Output of a DFT surrogate for known or invented materials (not first-principles results)

Crystal; Space group; Method; Result
RbLiLa2Te2S2; C2; ML-r²SCAN+rVV10 shifted to the HSE06 gap; refractive-index anisotropy at 589 nm 0.153
Ra(BF4)Cl; P-6; ML-r²SCAN+rVV10 and HSE06; band strength A of the most intense IR absorption 1608 km/mol
trigonal Hf-Rh-Au-Ga compound HfRhAuGa; P-3m1, no. 164; ML-DFT-r2SCAN; imaginary relative permittivity (2nk) at 633 nm 12.6
Bi2ZnPtO6; C2/m; ML-DFT-r2SCAN; spacing of the two lowest CBs 0.97 eV
tetragonal SnFeCsCl8O; P4mm, no. 99; ML-r²SCAN+rVV10; spin-orbit-corrected cohesive energy E_coh 3.07 eV per atom
Sr3Zr2O9; P1; ML-DFT-r2SCAN; estimated derivative of the smallest direct gap with respect to ln V -0.52 eV
Ca8La4Mg2In6Cu; P4/mbm; ML-DFT-r2SCAN; ρ × λ (worst axis) 66 ×10⁻¹⁶ Ω m²
Eu4ZnSb2I4; I-4; ML-r²SCAN+rVV10; Young's modulus of elasticity 37.6 GPa